Crystal  Symmetry  Functional  Average electron effective mass [m₀]
NiMn(BO₃)₂  #2  ML-r2SCAN+U  4.8
K₁₀SnTe₄As₆Pb₉  #13  ML-r2SCAN+rVV10  0.36
Sr₈Ca₇CrO₁₆  #2  ML-r2SCAN  3.6
Ca₃Ti₈Pb₉O₂₈  #6  ML-r2SCAN+rVV10  1.32
Ge₁₉S₂₂  #38  ML-r2SCAN+rVV10, without spin-orbit coupling, over all directions  0.59
CdSrFe4O8  Cmc21  ML-r2SCAN+U  10.1
Hf₉TiSnO₂₁  #2  ML-r2SCAN  11.3
Na₄YFe₂BiS₈  #10  ML-r2SCAN  11.3
NaVWSeS₅  #75  ML-r2SCAN+rVV10  2.20
Ho4U3Tl6Rh6S24  P3m1  ML-r2SCAN  3.1
C₁₆H₁₂FClO₂Ge  #2  ML-r2SCAN+rVV10  6.5
AcPaMo₂O₈  #82  ML-r2SCAN+U  6.8
Tl₂BaSe₂  #166  ML-r2SCAN+rVV10  0.49
MnPtSeO₆  #163  ML-r2SCAN+U  1.58
KAgHfCl₆  #163  ML-r2SCAN+rVV10  6.1
ZnBe2S3  Cc  ML-r2SCAN  0.43
Sc₃₁AsO₆₄  #8  ML-r2SCAN  4.6
La2MgPtO6  P21/c  ML-r2SCAN  1.64
CaSn2W3O13  P-1  ML-r2SCAN+U  3.5
Zn₂SnGeP₄  #82  ML-r2SCAN, without spin-orbit coupling, over all directions  0.33
Ba₄La₄CdO₁₁  #4  ML-r2SCAN  0.82
Rb₂Zn₅As₄  #63  ML-r2SCAN, without spin-orbit coupling, over all directions  0.143
Rb₂BiMoH₄(PH₄)  #73  ML-r2SCAN  1.04
In₂SbOCl₇  #185  ML-r2SCAN+rVV10  1.43